These calculated values have been blurred a little, so none is exact.

Entry for N migration by the interstitial mechanism in HfSiO4 (I41/amd, zircon-type, charge +3): approximate DFT (r2SCAN) 3D migration barrier = about 2.05 eV.
Evaluating the migration barrier along [0 1 0] for Fe_i diffusion in ordered crystalline IGZO (No. 10, 3+ charge state, unpaired electrons: 5) with approximate hybrid DFT (HSE06) gives about 1.1 eV.
In approximate hybrid DFT (HSE06), the migration barrier along [0 0 1] associated with S_i diffusion in polar orthorhombic hafnium oxide (No. 29, 2+ charge state) is about 1.6 eV.
Next is Cl_i diffusion in zinc-blende boron arsenide (No. 216, 1- charge state), where approximate DFT (r2SCAN) puts the 3D migration barrier at about 1.2 eV.
For reference, the approximate DFT (r2SCAN) 3D migration barrier for diffusion of the Zr_In-V_In complex in zinc-blende indium phosphide (No. 216, 2- charge state) is 1.12 eV.
The migration barrier along [1 0 0] that approximate hybrid DFT (HSE06) assigns to Au_i diffusion in ordered ferroelectric Hf0.5Zr0.5O2 (No. 7, 3+ charge state) (remark: r2SCAN's barrier changed by +0.33 eV from the smaller supercell to the larger, so it may not be converged in the cell's size) is about 3.1 eV.
Property: 3D migration barrier; system: W migration by the interstitial mechanism in Y2O3 (Ia-3, bixbyite, charge +6) (remark: In r2SCAN a form with the displaced host atom further from the guest, or the host further rearranged, lies up to 0.9 eV below the lowest compact form); approximate DFT (r2SCAN) value: about 2.08 eV.
In approximate DFT (r2SCAN), the 3D migration barrier associated with As migration by the interstitial mechanism in AlN (P63mc, wurtzite, charge -1) is about 0.97 eV.
